Machine-learning estimates, not calculations

- SrO(100) grown on cubic ZrO2(110): surrogate r2SCAN+rVV10 W_sep 0.97 J/m²
- Ta(100) grown on SnTe(100): surrogate r2SCAN+rVV10 (remark: this method failed a lab check: work of separation) W_sep 2.64 J/m²